Estimated by a model fitted to DFT

At the estimated r²SCAN+rVV10 level, a bcc V(110)/tetragonal Sr2TiO4(001) stack (remark: this method failed a lab check: work of separation) shows a work of separation of 1.57 J/m².